Estimates from a network trained on simulations for possibly hypothetical materials

- Ba$_3$UCoCuO$_8$ [Fm$\bar{3}$m, cubic]: ML-r²SCAN+U+rVV10 E(next same-spin CB) − E(lowest CB) 0.23 eV
- NiPIrW$_4$Cl$_{16}$ [P$\bar{1}$, triclinic]: ML-r²SCAN+U E(next same-spin CB) − E(lowest CB) 0.03 eV
- Zr$_3$Ti$_{21}$V$_4$O$_{48}$ [R$\bar{3}$, rhombohedral]: ML-r²SCAN+U E(next same-spin CB) − E(lowest CB) 0.01 eV
- CrHCl$_6$ [P$\bar{1}$, triclinic]: ML-r²SCAN+rVV10 E(next same-spin CB) − E(lowest CB) 0.33 eV
- Mg2Ni3O6 [C2]: ML-r²SCAN+U E(next same-spin CB) − E(lowest CB) 0.12 eV
- La$_2$CdCrO$_6$ [R$\bar{3}$, rhombohedral]: ML-r²SCAN+U E(next same-spin CB) − E(lowest CB) 1.67 eV
- K$_2$Cu(SeO$_4$)$_2$ [P$\bar{1}$, triclinic]: ML-r²SCAN E(next same-spin CB) − E(lowest CB) 2.09 eV
- KGdTe$_2$ [R$\bar{3}$m, rhombohedral]: ML-r²SCAN+rVV10 E(next same-spin CB) − E(lowest CB) 0.22 eV
- CoMnFe(VO4)3 [Pm]: ML-r²SCAN+U E(next same-spin CB) − E(lowest CB) 0.10 eV
- Tl8H9CuNO6 [P-1]: ML-r²SCAN+rVV10 E(next same-spin CB) − E(lowest CB) 0.29 eV
- YPuO6 [C2]: ML-r²SCAN+rVV10 E(next same-spin CB) − E(lowest CB) 0.07 eV
- Ca2NiSe4O10Cl2 [P-1]: ML-r²SCAN+U E(next same-spin CB) − E(lowest CB) 0.05 eV
- MgIrF$_6$ [P$\bar{1}$, triclinic]: ML-r²SCAN E(next same-spin CB) − E(lowest CB) 2.52 eV
- InCrF$_5$ [Immm, orthorhombic]: ML-r²SCAN+U E(next same-spin CB) − E(lowest CB) 1.42 eV
- FrNiNbF$_6$ [Imma, orthorhombic]: ML-r²SCAN+U E(next same-spin CB) − E(lowest CB) 0.05 eV
- Y$_{10}$Mn$_2$Al$_2$SeS$_{19}$ [P6$_3$, hexagonal]: ML-r²SCAN E(next same-spin CB) − E(lowest CB) 0.00 eV